Estimates, from a fitted model

Columns: ML-estimated elastic constant C11 [GPa]; ML-estimated Young's modulus [GPa]; ML-estimated Debye temperature [kelvin]; ML-estimated thermal conductivity [W/m·K]; ML-estimated formation enthalpy [eV atom⁻¹]
Ti3Si, 210 185 436 11.6 -0.52
HoVS4, 100 60 268 2.29 -1.41
Zr0.63Ti0.37Zn2, 180 156 338 19.1 -0.36
ScAsO3 (No. 148), 170 80 368 5.3 -2.62
Mo5SiP2, 400 315 462 15.5 -0.49
KMnBr3, 32 20.3 154 0.82 -1.57
YbGa3, 120 102 260 29.9 -0.47
Ni0.52Rh0.48, 310 262 445 104 0.00
In2Ti2S6.3Se0.7, 90 60 265 0.88 -1.09
Ag0.99Au0.01, 130 84 224 418 0.00
Gd3Pt, 80 53 160 3.31 -0.72
Pd1.8Mn0.2Si, 230 138 282 12.7 -0.66
CdCu(CO3)2, 200 99 425 3.55 -1.41
K3HgI5, 19 12.8 97.5 0.427 -1.23
Al0.8Fe0.3792Co5.9408W0.88, 290 275 467 18.5 -0.12
Tb6GdAsO13, 230 161 401 2.17 -3.54
Re0.92P0.08, 577 427 374 22.2 -0.07
In0.74Sc0.26N, 240 167 435 16.1 -0.58
CaO3Os, 330 187 438 4.91 -2.03
Mo2Bi0.7In0.3, 250 167 267 11.3 0.15
RbZnBr3, 24 17.3 132 0.53 -1.55
Ge2Os (No. 180), 310 234 374 5.6 -0.11
RuW, 500 353 395 44.8 -0.01
Zr0.9Al0.1, 140 106 279 9.6 -0.17